{"compound": "orthorhombic Cu2SnTeO2", "space_group": "Imm2", "method": "ML-DFT (PBEsol)", "enthalpy of formation [eV/atom]": -0.60}